Approximate values from a learned model.

[ML-r2SCAN+U] RaGdCuO2(BO3) in P4bm: me* along c = 6 m_0